Predictions of a model fitted to DFT (not first-principles results).

We ran ML-HSE06 on a gallium substitutional on beryllium (GaBe) in monoclinic CdBe7Se8 (cadmium beryllium selenide) (space group C2/m, no. 12) (remark: further charges may be stable) and found that its donor level (+/0) above E_v is 2.2 eV. When Ti6AgAl3 (space group P21/m) is calculated with ML-r2SCAN, the estimated energy gap is 0.0 eV. When the (01-12) surface plane of rhombohedral F12HgSb2 (space group R-3, no. 148) (from the bulk band edges) is calculated with ML-r2SCAN+rVV10, the ionization potential (IP) is 10.7 eV. We ran ML-evGW0 on orthorhombic Cr2GeSe6Zr (space group Fdd2, no. 43) and found that its estimated energy gap is 1.0 eV.